Estimated by a model fitted to DFT

crystal & space group & case & theory & result \\
\hline
diamond cubic Si & Fd-3m & Pd_Si-F_i complex & surrogate HSE06 & pair binding energy for a Fermi level at the valence band's top 0.4 eV \\
polar orthorhombic HfO2 & - & Ca on Hf's site next to interstitial Cr & surrogate HSE06 & binding energy, neutral complex from neutral partners 5.83 eV \\